These notes report only estimates from a machine-learned model of what the named methods would give, not calculations or measurements. Some random noise has been added.

Surrogate HSE06 hybrid DFT predicts the Eb (neutral defects, isolated defects minus complex) for Nb at an interstitial site paired with Zr at an interstitial site in 3C-GaP to be 1.5 eV.
Property: pairing energy for neutral defects (positive = bound); system: Be on Al's site next to C on As's site in zinc-blende AlAs (F-43m); surrogate HSE06 hybrid DFT value: -0.4 eV.
At the surrogate HSE06 hybrid DFT level, the E$_b$ for neutral defects (positive if bound) for a pair made of boron-site cadmium and boron-site titanium in cubic BN (#216) is 3.78 eV.
Modelling Cr on Cd's site next to P on Te's site in zinc-blende CdTe (F-43m) with surrogate HSE06 hybrid DFT, one finds that the pair binding energy for neutral defects (energy cost of separating the pair) is about 1.9 eV.
Density functional theory with surrogate HSE06 hybrid DFT puts the association energy (neutral defects, energy released on pairing) for the complex formed by a Fe interstitial and a substitutional Ni impurity at the Ga site in zinc-blende gallium(III) antimonide at 1.4 eV.
For the Eb for neutral defects (positive = bound) of In on Ge's site next to interstitial Cr in rutile GeO2 (P42/mnm), surrogate HSE06 hybrid DFT yields about 3.8 eV.
System: Ca on Sr's site next to interstitial Mo in tetragonal SrTiO3 (I4/mcm); functional: surrogate HSE06 hybrid DFT; pairing energy for neutral pair from neutral constituents (energy cost of separating the pair): about 2.08 eV.
According to surrogate HSE06 hybrid DFT, the pair binding energy (energy of the isolated neutral defects minus that of the neutral pair) for the 1NN complex of an extra vanadium atom on the monolayer with Al occupying one Mo site in monolayer molybdenum disulfide equals about 2.8 eV.
Note that the surrogate HSE06 hybrid DFT binding energy Eb (neutral defects, energy cost of separating the pair) for N on C's site next to Se on C's site in 4H-SiC (P63mc) is 1.55 eV.
The surrogate HSE06 hybrid DFT binding energy (positive if they attract) (between neutral defects) for a Cu–vacancy defect pair (Cuᵢ–Vac_Hf) in hafnium zirconate (#7, atomically ordered alloy) is about 7.79 eV.
For the defect binding energy (pair and separate parts all uncharged, positive means bound) for the nearest-neighbour pair of an adsorbed Na atom and one Ag atom adsorbed on the sheet in monolayer molybdenum ditelluride, the surrogate HSE06 hybrid DFT value is 0.8 eV.
Entry for a complex of gold incorporated on the aluminum sublattice and an interstitial cobalt atom in B3 aluminum arsenide: surrogate HSE06 hybrid DFT E_bind for neutral pair from neutral constituents (energy released on pairing) = about 2.03 eV.
What does surrogate HSE06 hybrid DFT give for the binding energy (positive if they attract) (between neutral defects) of the Fe-Na pair (Fe$_{\mathrm{Si}}$–Na$_{\mathrm{Si}}$) in zinc-blende SiC? 1.1 eV.
Surrogate HSE06 hybrid DFT predicts the E_bind (neutral defects, energy cost of separating the pair) for a Zn–Ni defect pair (Zn_i–Ni_Al) in wurtzite AlN to be about 3.52 eV.
